Estimated by a model fitted to DFT

{"formula": "Hf0.5Zr0.5O2 in hafnia's polar orthorhombic form, with Hf and Zr in alternate (001) planes", "case": "Cu on Hf's site next to a vacancy of O", "xc": "estimated HSE06", "pair binding energy at total charge +2 [eV]": 1.28}
{"formula": "Si2N2O", "sg": "Cmc21", "case": "Ag_Si substitution paired with Ca in place of one Si atom", "xc": "ML-HSE06", "remark": "shallow levels aren't counted", "-1/-2 level, VBM-referenced [eV]": 2.48}
{"formula": "monoclinic HfO2", "case": "extra, interstitial Mn atom next to an O atom at an interstitial site", "xc": "ML-predicted HSE06", "energy released by the reaction Mn_i(+2) + O_i(-2) → Mn_i–O_i(0) [eV]": 1.59}
{"formula": "α-quartz SiO2", "sg": "P3221", "case": "Y at a site normally held by Si in the first coordination shell of C on the O sublattice", "xc": "ML-HSE06", "remark": "shallow levels aren't counted", "transition level above valence band (-1/-2) [eV]": 5.83}
{"formula": "wurtzite GaN", "case": "Sr_Ga–V_Ga pair with charge -4", "xc": "ML-predicted r2SCAN", "migration barrier [eV]": 2.55}
{"formula": "4H-SiC", "sg": "P63mc", "case": "C substituting for Si directly beside an extra Cu atom between lattice sites", "xc": "estimated HSE06", "remark": "shallow levels aren't counted", "energy of the 0/-1 transition above the valence band top [eV]": 2.71}
{"formula": "2H-WSe2", "case": "Be on W's site next to O on Se's site", "xc": "estimated HSE06", "remark": "shallow levels aren't counted", "-2/-3 level, VBM-referenced [eV]": 1.12}
{"formula": "2H-AlN", "case": "Ca at an Al site paired with Sn at an Al site", "xc": "ML-HSE06", "remark": "shallow levels aren't counted", "+2/+1 level, VBM-referenced [eV]": 0.11}
{"formula": "wurtzite ZnO", "case": "substitutional Cd on the Zn site next to Si on the Zn sublattice", "xc": "ML-HSE06", "fixed-charge binding energy (q = +2) [eV]": 0.16}
{"formula": "hexagonal La2O3", "case": "nearest-neighbor pair of an O_i interstitial and Ni on the La site", "xc": "surrogate HSE06", "remark": "shallow levels aren't counted", "-3/-4 transition level relative to the CBM (downward) [eV]": 0.88}
{"formula": "InGaZnO4", "sg": "P2/m", "case": "single Ba atom replacing Zn paired with Mg on the In sublattice at nearest-neighbour distance, an ordered alloy", "xc": "ML-estimated HSE06", "binding energy (positive if they attract) (between neutral defects) [eV]": 0.6}
{"formula": "β-Ga2O3", "case": "first-neighbour pair formed by Nb on the Ga sublattice and Hf substituting for Ga", "xc": "ML-HSE06", "association energy for Hf_Ga(+1) + Nb_Ga(+1) → Hf_Ga–Nb_Ga(+2) [eV]": -0.28}
{"formula": "beta-Si3N4", "sg": "P63/m", "case": "Ge on the Si sublattice adjacent to Sr occupying one Si site", "xc": "surrogate HSE06", "remark": "shallow levels aren't counted", "-1/-2 level relative to the VBM [eV]": 2.21}
{"formula": "silicon", "case": "Ag_Si-C_i pair", "xc": "estimated HSE06", "remark": "shallow levels aren't counted", "transition level above valence band (0/-1) [eV]": 0.63}
{"formula": "monoclinic ZrO2", "case": "complex of zinc substituting for zirconium and a Mn_i interstitial", "xc": "ML-HSE06", "binding energy associated with Zn_Zr(-2) + Mn_i(0) → Zn_Zr–Mn_i(-2) [eV]": 0.67}
{"formula": "Al2O3", "case": "Sb_int [+3], corundum", "xc": "estimated HSE06", "hopping barrier for long-range diffusion [eV]": 2.85}
{"formula": "In2O3", "sg": "Ia-3", "case": "Ga migration by the interstitial mechanism, bixbyite, charge +1", "xc": "ML-predicted r2SCAN", "diffusion barrier [eV]": 1.18}
{"formula": "MgO", "sg": "Fm-3m", "case": "La on Mg's site next to interstitial vanadium (V, which isn't a vacancy)", "xc": "surrogate HSE06", "binding energy of the complex for neutral pair from neutral constituents (isolated defects minus complex) [eV]": 0.71}
{"formula": "cubic Y2O3", "sg": "Ia-3", "case": "substitutional Al on the Y sublattice next to a W_Y substitution", "xc": "estimated HSE06", "binding energy at E_F = the conduction band's bottom [eV]": 0.43}
{"formula": "bulk hexagonal BN", "case": "Ag_B-O_N complex", "xc": "ML-predicted HSE06", "binding energy (positive if they attract) (Fermi level at the valence band's top) [eV]": 1.51}
{"formula": "SiGe, ordered as zinc blende (the real alloy is random)", "case": "substitutional Fe on the Ge sublattice paired with Sb in place of one Ge atom", "xc": "ML-predicted HSE06", "binding energy with the Fermi level at mid-gap [eV]": 0.13}
{"formula": "quartz-type GeO2", "case": "Mo(i) [0]", "xc": "ML-estimated r2SCAN", "migration barrier [eV]": 1.45}
{"formula": "hafnon, HfSiO4", "case": "K_Si substitutional defect and the Ga_Hf substitutional defect side by side", "xc": "ML-predicted HSE06", "binding energy associated with Ga_Hf(-1) + K_Si(-2) → Ga_Hf–K_Si(-3) [eV]": 0.7}
{"formula": "3C-GaP", "case": "C_P substitutional defect and a single As atom replacing P on neighbouring sites", "xc": "ML-estimated HSE06", "complex binding energy for total charge -1 [eV]": 0.07}